Machine-learned estimates follow: all values approximate what the named method would give, and none is a calculation or measurement. Some random noise has been added.

Within the ML-predicted HSE06 hybrid DFT approximation, the binding energy (positive if they attract) (between neutral defects) for interstitial Cl next to interstitial Cl in tetragonal SrTiO3 (I4/mcm) takes the value 0.60 eV.
If you need the E_b (neutral pair from neutral constituents, positive if bound) for Ni on Si's site next to interstitial vanadium in zinc-blende SiGe (F-43m, an ordered alloy), ML-predicted HSE06 hybrid DFT gives about 2.4 eV.
Note that the ML-predicted HSE06 hybrid DFT neutral-pair binding energy (positive when the pair is more stable than its separate neutral parts) for substitutional W on the Mo site directly beside an added Ni atom on top of the layer in 1L-MoSe2 is 1.84 eV.
What does ML-predicted r2SCAN meta-GGA give for the interface segregation energy (lowest-energy interface site minus semiconductor bulk site) of the Pd2Si/SiGe(110) interface with an extra C atom between lattice sites (remark: an idealized interface)? -2.3 eV.
The predicted binding energy of the complex for neutral defects (energy released on pairing) for the silver interstitial next to a substitutional beryllium dopant in diamond cubic silicon, using ML-predicted HSE06 hybrid DFT, is 1.5 eV.
In the case of silicon-site vanadium next to silicon-site zirconium in 4H-carborundum, the pair binding energy (positive means attraction) for neutral defects from ML-predicted HSE06 hybrid DFT is 0.16 eV.
For the incremental interstitial binding energy of the F interstitial added to the vacancy-centred Ga2V cluster in diamond cubic Si (remark: all defects neutral), ML-predicted HSE06 hybrid DFT yields 2.8 eV.
ML-predicted HSE06 hybrid DFT binding energy Eb (positive means attraction) for neutral defects for W_Si–Al_i in zinc-blende SiGe (an ordered alloy): about 4.2 eV.
For the interface segregation energy of an interface between SiO2 and Ge(001) containing a single Sb atom replacing Ge (remark: an idealized interface; a learned potential made the glass), ML-predicted r2SCAN meta-GGA yields -0.3 eV.
Result for the Cu(111)/MoSi-terminated Mo3Si(001) junction incorporating H at an areal density of 7.4 nm^-2 (remark: not checked against measurements), ML-predicted r2SCAN meta-GGA level, relaxed work of adhesion: 2.2 J m⁻².
With ML-predicted r2SCAN meta-GGA, the solute segregation energy (energy with the dopant at its preferred interface site less that with it in the semiconductor) for Zn substituting for Si at the junction of Ti3Cu4 and Si(110) (remark: an idealized interface) is -1.8 eV.
